Approximate values from a learned model for materials that may not exist (not calculations).

1. Y3Ac5O12 in Ia-3d: ML-HSE n 1.91